Estimated by a model fitted to DFT

{"compound": "rhombohedral LaAlO3", "system": "cadmium-sulfur pair (Cd_La–S_O)", "method": "surrogate DFT-HSE06", "remark": "shallow levels aren't counted", "transition level above valence band (+5/+3) [eV]": 0.7}